None of the values below was calculated or measured; each is a machine-learned estimate of what the named method would yield. Some random noise has been added.

This section concerns Cu at an interstitial site bound to the vacancy-dopant cluster N4V in Ge (Fd-3m), whose neutral-interstitial binding energy in estimated HSE06 is about 1.54 eV.
Result for the YGe (CrB type)/Si(111) interface with the Au_i defect (remark: an idealized interface), estimated r2SCAN level, interface segregation energy (referenced to the dopant inside the semiconductor, negative if the best interface site attracts it): -3.7 eV.
This section concerns an interstitial O atom at an interface site in the ScSi/SiGe(001) stack (remark: an idealized interface), whose minimum segregation energy (interface minus semiconductor interior, at the most favourable site) in estimated r2SCAN is about -2.65 eV.
For a single In atom replacing Si sitting between the TiSi2 (C54) film and the SiGe(110) surface (remark: an idealized interface), the estimated r2SCAN dopant segregation energy is -0.77 eV.
Density functional theory with estimated HSE06 puts the binding energy (separated minus paired, all defects neutral) for the Bi_S substitutional defect as a nearest neighbour of C on the Mo sublattice in monolayer MoS2 at about 1.62 eV.
The estimated HSE06 pair binding energy for the first-neighbour pair formed by Te substituting for O and one Ca atom in place of a host Zn atom in ZnO (P63mc) (remark: all defects neutral) is about -0.10 eV.
